Estimated by a model fitted to DFT

compound; symmetry; system; functional; result
3C-SiC; F-43m; Cl on C's site next to Cl on C's site; surrogate HSE06; pair binding energy for Fermi level at the conduction band minimum (energy released on pairing) 0.45 eV
monoclinic ZrO2; P21/c; Sc on Zr's site next to interstitial N; estimated HSE06; pair binding energy for Sc_Zr′ + N_i^{•••} ⇌ (Sc_Zr-N_i)^{••} (energy released on pairing) 1.25 eV
diamond cubic Si; Fd-3m, cubic; substitutional palladium impurity paired with a substitutional carbon impurity; ML-predicted HSE06; pair binding energy for C_Si^{×} + Pd_Si′ ⇌ (C_Si-Pd_Si)′ (energy released on pairing) 0.52 eV
B4 ZnO; -; substitutional copper on the zinc site paired with substitutional silver on the zinc site; estimated HSE06; pair binding energy for neutral defects (energy released on pairing) 0.26 eV